Surrogate-model predictions

Within surrogate r2SCAN+rVV10, KF(100) covered by Hf(10-11) (remark: this method failed a lab check: work of separation) is found to have an ideal work of separation (W_sep) of 0.6 J/m^2.

the Al(001)–CrB-structured TaB(101) interface was studied in surrogate r2SCAN+rVV10 (remark: this method has passed no lab check, and failed one on pairs that react), where its separation work equals 3.1 J/m^2.

Pt(110) covered by PtTe(0001) was studied in surrogate r2SCAN+rVV10, where its ideal work of separation (W_sep) equals 2.2 J/m^2.

Cmcm CaPtO3(011) on P-3m1 ZrS2(0001) was studied in surrogate r2SCAN+rVV10, where its ideal work of separation (W_sep) equals 0.7 J/m^2.

Within surrogate r2SCAN+rVV10, LaYO3(100) covered by Nb3S4(10-10) (remark: this method failed a lab check: work of separation) is found to have an ideal work of separation (W_sep) of 1.3 J/m^2.

Within surrogate r2SCAN+rVV10, P63/mmc Zr2N2S(0001) on P21/m V2O5(001) is found to have an ideal work of separation (W_sep) of 0.8 J/m^2.

SrMg2N2(0001) covered by Ca3BN3(110) was studied in surrogate r2SCAN+rVV10, where its ideal work of separation (W_sep) equals 1.1 J/m^2.

Hf3Si2(100) covered by Ta2Si(211) was studied in surrogate r2SCAN+rVV10, where its ideal work of separation (W_sep) equals 3.8 J/m^2.

Fm-3m Ag(110) on C2/m CuAl(11-2) was studied in surrogate r2SCAN+rVV10, where its ideal work of separation (W_sep) equals 2.1 J/m^2.

Within surrogate r2SCAN+rVV10, Co2AlSi2(01-11) covered by Ta2C(01-11) is found to have an ideal work of separation (W_sep) of 3.5 J/m^2.

Within surrogate r2SCAN+rVV10, NbAs(001) covered by HfIr3(100) is found to have an ideal work of separation (W_sep) of 5.5 J/m^2.

Within surrogate r2SCAN+rVV10, TiSe2(0001) covered by Na(110) is found to have an ideal work of separation (W_sep) of 1.2 J/m^2.

Within surrogate r2SCAN+rVV10, Mo2C(101) covered by Ho(10-11) is found to have an ideal work of separation (W_sep) of 4 J/m^2.

MgSb2O6(100) covered by RuGe(100) was studied in surrogate r2SCAN+rVV10, where its ideal work of separation (W_sep) equals 1.6 J/m^2.

Within surrogate r2SCAN+rVV10, Hf2N2S(0001) covered by SiC(111)B [F-43m] is found to have an ideal work of separation (W_sep) of 1.7 J/m^2.

cubic C(111) covered by MoP(10-10) was studied in surrogate r2SCAN+rVV10 (remark: this method failed a lab check: work of separation), where its ideal work of separation (W_sep) equals 4.7 J/m^2.

cubic C(110) covered by TiGe2(111) was studied in surrogate r2SCAN+rVV10 (remark: this method failed a lab check: work of separation), where its ideal work of separation (W_sep) equals 3 J/m^2.

Pnma PtGe(001) on I-42m Cu2HgSiTe4(103) was studied in surrogate r2SCAN+rVV10 (remark: this method failed a lab check: work of separation), where its ideal work of separation (W_sep) equals 1.1 J/m^2.

Fd-3m YRh2(111) on R-3m CdCN2(01-12) was studied in surrogate r2SCAN+rVV10 (remark: this method failed a lab check: work of separation), where its ideal work of separation (W_sep) equals 1.6 J/m^2.

Pnma CaTiO3(001) on Pnma NdRhO3(100) was studied in surrogate r2SCAN+rVV10, where its ideal work of separation (W_sep) equals 2.9 J/m^2.

Within surrogate r2SCAN+rVV10, SrCaGe(001) covered by YB2(10-11) (remark: this method failed a lab check: work of separation) is found to have an ideal work of separation (W_sep) of 1.2 J/m^2.

Within surrogate r2SCAN+rVV10, Mg2Ge(110) covered by NbTe4(100) (remark: this method failed a lab check: work of separation) is found to have an ideal work of separation (W_sep) of 0.9 J/m^2.

BaF2(110) covered by ScNbO4(110) was studied in surrogate r2SCAN+rVV10, where its ideal work of separation (W_sep) equals 0.8 J/m^2.

Hf5Te4(100) covered by Nb3Au(100) was studied in surrogate r2SCAN+rVV10, where its ideal work of separation (W_sep) equals 1.7 J/m^2.

Within surrogate r2SCAN+rVV10, R-3m MoB2(10-11) on Imm2 Cu2GeTe3(121) is found to have an ideal work of separation (W_sep) of 2.2 J/m^2.

Within surrogate r2SCAN+rVV10, I41md NbP(101) on R-3m YOF(01-12) (remark: this method failed a lab check: work of separation) is found to have an ideal work of separation (W_sep) of 0.9 J/m^2.

Within surrogate r2SCAN+rVV10, TiW(111) [bcc (111)] covered by Ni3N(0001) is found to have an ideal work of separation (W_sep) of 5.9 J/m^2.

TbHg(110) covered by NiB(010) was studied in surrogate r2SCAN+rVV10, where its ideal work of separation (W_sep) equals 2.8 J/m^2.

TmTl(111) covered by Pd3S(001) was studied in surrogate r2SCAN+rVV10, where its ideal work of separation (W_sep) equals 3.5 J/m^2.

Im-3m W(111) on P63/mmc Pt2Si3(0001) was studied in surrogate r2SCAN+rVV10, where its ideal work of separation (W_sep) equals 4.3 J/m^2.

Rb2S3(100) covered by Rb2Te(110) was studied in surrogate r2SCAN+rVV10, where its ideal work of separation (W_sep) equals 0.3 J/m^2.

the Zr(0001)–GeO2(0001) (quartz type) interface was studied in surrogate r2SCAN+rVV10 (remark: this method failed a lab check: a work of adhesion's change between two substrates), where its separation work equals 2.1 J/m^2.